A fitted model's guesses (not calculations)

ML-r²SCAN predicts that the YSb/AlP(001) metal-semiconductor junction has an interfacial energy per unit area (γ_int) of 0.63 J/m².

ML-r²SCAN gives IrSi on Ga2AsP(110) an interfacial energy per unit area (γ_int) of 1.31 J/m².

ML-r²SCAN gives the AuAl2/GaAs(110) metal-semiconductor junction an interfacial energy per unit area (γ_int) of 0.92 J/m².

ML-r²SCAN predicts that the La3In/AlAs(001) metal-semiconductor junction has an interfacial energy per unit area (γ_int) of -1.55 J/m².

ML-r²SCAN predicts that the Nb2Se/AlN(10-10) metal-semiconductor junction has an interfacial energy per unit area (γ_int) of 1.94 J/m².

ML-r²SCAN predicts that ZrIr2 on β-Ga2O3(100) has an interfacial energy per unit area (γ_int) of -0.51 J/m².

ML-r²SCAN predicts that the NbAu2/4H-SiC(0001) metal-semiconductor junction has an interfacial energy per unit area (γ_int) of 1.75 J/m².

ML-r²SCAN predicts that LaIr5 on Si(111), with segregated Bi has an interfacial energy per unit area (γ_int) of -1.34 J/m².

ML-r²SCAN predicts that the V/ZnSe(001) metal-semiconductor junction has an interfacial energy per unit area (γ_int) of 0.46 J/m².

ML-r²SCAN predicts that the Zr2Cu/AlN(10-10) metal-semiconductor junction has an interfacial energy per unit area (γ_int) of 1.35 J/m².

ML-r²SCAN gives MgPd on GaAs(110) an interfacial energy per unit area (γ_int) of 0.72 J/m².

ML-r²SCAN predicts that the PdCoO2/InAlP2(110) metal-semiconductor junction has an interfacial energy per unit area (γ_int) of -3.00 J/m².

ML-r²SCAN gives the CuTe/BeTe(001) metal-semiconductor junction an interfacial energy per unit area (γ_int) of 0.58 J/m².

ML-r²SCAN predicts that the Zr2Cu/4H-SiC(0001) metal-semiconductor junction has an interfacial energy per unit area (γ_int) of 0.84 J/m².

ML-r²SCAN gives Sn on ZnO(0001) an interfacial energy per unit area (γ_int) of 0.68 J/m².

ML-r²SCAN gives the TiNi2Ga/Si(111) metal-semiconductor junction, with interfacial Se an interfacial energy per unit area (γ_int) of 0.09 J/m².

ML-r²SCAN gives the Hf2Ga/InAs(001) metal-semiconductor junction an interfacial energy per unit area (γ_int) of -0.04 J/m².

ML-r²SCAN predicts that the Sc3FeC4/ZnS(001) metal-semiconductor junction has an interfacial energy per unit area (γ_int) of -0.94 J/m².

ML-r²SCAN predicts that the Hf2Cu/GaP(110) metal-semiconductor junction has an interfacial energy per unit area (γ_int) of -0.38 J/m².

ML-r²SCAN predicts that the V3Rh/GaN(000-1) metal-semiconductor junction has an interfacial energy per unit area (γ_int) of 1.11 J/m².

ML-r²SCAN predicts that the AuCu3/AlGaAs2(001) metal-semiconductor junction has an interfacial energy per unit area (γ_int) of 0.92 J/m².

ML-r²SCAN predicts that the Fe3Si/GaAs(001) metal-semiconductor junction has an interfacial energy per unit area (γ_int) of 2.12 J/m².

ML-r²SCAN predicts that the IrGe/AlGaAs2(001) metal-semiconductor junction has an interfacial energy per unit area (γ_int) of 0.98 J/m².

ML-r²SCAN gives the TaPt2/Ga2AsSb(001) metal-semiconductor junction an interfacial energy per unit area (γ_int) of 0.87 J/m².

ML-r²SCAN predicts that the Os/ZnS(001) metal-semiconductor junction has an interfacial energy per unit area (γ_int) of 2.49 J/m².

ML-r²SCAN predicts that the Zr2Ni/ZnTe(110) metal-semiconductor junction has an interfacial energy per unit area (γ_int) of 0.16 J/m².

ML-r²SCAN predicts that the YIr2/Ge(111) metal-semiconductor junction has an interfacial energy per unit area (γ_int) of 0.28 J/m².

ML-r²SCAN gives the VCoSi/CdZnTe2(110) metal-semiconductor junction an interfacial energy per unit area (γ_int) of 1.86 J/m².

ML-r²SCAN gives the TiOs/AlP(110) metal-semiconductor junction an interfacial energy per unit area (γ_int) of 1.36 J/m².

ML-r²SCAN predicts that the Ru2B3/diamond(111) metal-semiconductor junction has an interfacial energy per unit area (γ_int) of 3.37 J/m².

ML-r²SCAN gives the Ti3Cu4/GaSb(001) metal-semiconductor junction an interfacial energy per unit area (γ_int) of 0.11 J/m².

ML-r²SCAN predicts that the PtSn4/In2AsP(110) metal-semiconductor junction has an interfacial energy per unit area (γ_int) of 0.59 J/m².